Output of a DFT surrogate for possibly hypothetical materials

[ML-r2SCAN meta-GGA] Au3CrSi3 [C2/m, #12], (Cr_Si + Si_Cr) defect complex, charge: 0: defect formation energy E_form of a closely spaced antisite pair = 1.4 eV
[ML-r2SCAN+rVV10] Zr2TcAl [Fm-3m, #225]: modulus of rigidity (G) = 53 GPa
[ML-r2SCAN meta-GGA] FeRhSi2 [Fm-3m, #225]: modulus of rigidity (G) = 63 GPa
[ML-r2SCAN+U+rVV10 and HSE06] Sr4FeOsO8 [P1]: εs = 20
[ML-r2SCAN meta-GGA] GaAs(110) covered by TiGe2: γ_int = 1.0 J m⁻²
[ML-r2SCAN and r2SCAN+rVV10] Cs2Rb2PoSe [P222_1, #17]: εs = 8
[ML-r2SCAN+rVV10] BePt3O7 [R-3], (0001) surface: E_vac − E_VBM = 7.2 eV
[ML-r2SCAN, without spin-orbit coupling, over all directions] Sn4ZnS5 [Cmc2_1, #36]: me* = 0.4 m₀
[ML-r2SCAN+rVV10] TiSe5 [P-3m1, #164] (remark: without LO-TO splitting): highest-frequency Γ mode without LO–TO splitting = 323 cm⁻¹
[ML-r2SCAN on a learned potential's paths] MgS [F-43m], Mg migration by the interstitial mechanism, charge: 2, path: the easiest: diffusion barrier = 1.0 eV
[an ML model of a learned potential] amorphous Ga8Sb24S68 (at.%): specific mass = 3.6 g/cm^3
[ML-r2SCAN+rVV10 with HSE06 band edges] BeO(10-10) covered by YB12(111) (remark: this method failed a lab check): electron injection barrier = 5.0 eV
[ML-r2SCAN meta-GGA] Nb3Au2 on InAlP2(110): γ_int = 0.4 J m⁻²
[ML-r2SCAN+rVV10] amorphous (ZrO2)0.68(WO3)0.32 (remark: a learned potential made the glass): gravimetric density = 5.8 g/cm^3
[ML-r2SCAN+rVV10] Pd(001) on ZrSi(111) (remark: this method failed a lab check): ideal work of separation (W_sep) = 4.5 J m⁻²
[ML-r2SCAN meta-GGA] Ho4O4(BO3)Cl [P2_1/c, #14] (remark: 4f levels left out): predicted band-gap energy = 5.3 eV